Surrogate-model predictions

formula	theory	remark	ideal work of separation [J m⁻²]
Ta3Al2C(110)/LiZnN(100) junction	estimated r2SCAN+rVV10	this method failed a lab check: work of separation	2.79
I4/mcm Mo5Ge3(101) on R-3c Ti2O3(01-12)	estimated r2SCAN+rVV10	-	2.31
SrCO3(001)/ScAl3C3(0001) junction	estimated r2SCAN+rVV10	-	2.22
Fe2B(101)/Zr2Si(101) junction	estimated r2SCAN+rVV10	-	3.61
Pm-3m NbRh3(100) on C2/c LiTa3O8(110)	estimated r2SCAN+rVV10	this method failed a lab check: work of separation	1.18
La2O2Se(0001)/PbS(111) junction	estimated r2SCAN+rVV10	-	0.48
Ba5Ta4O15(0001)/Rb2Se(111) junction	estimated r2SCAN+rVV10	-	0.91
P-3m1 BaMg2P2(10-11) on Fm-3m SrSe(100)	estimated r2SCAN+rVV10	-	0.81